Estimated by a model fitted to DFT

{"compound": "Y(0001) on PtCoO2(11−20)", "method": "ML-r²SCAN+rVV10", "remark": "this method has passed no lab check, and failed one on pairs that react", "W_sep [J/m2]": 4.74}